Surrogate-model predictions

hexagonal SrP(101̄0) covered by tetragonal Ta₅Ge₃(110) by ML-r2SCAN+rVV10 (remark: this method failed a lab check: work of separation) → work of separation 2.3 J/m2
F-43m CdSe(111)A on P-3m1 MgI2(0001) by ML-r2SCAN+rVV10 → work of separation 0.23 J/m2
mullite-type Bi₂Al₄O₉(001) covered by monoclinic NdS₂(100) by ML-r2SCAN+rVV10 → work of separation 0.61 J/m2
tetragonal Cu₂WS₄(001) covered by tetragonal SrTiN₂(001) by ML-r2SCAN+rVV10 → work of separation 0.66 J/m2